A fitted model's guesses (not calculations):

We ran ML-r²SCAN+U shifted to the HSE06 gap on Ca2RhSbO6 (space group P21/c) and found that its birefringence Δn at 589 nm is 0.06.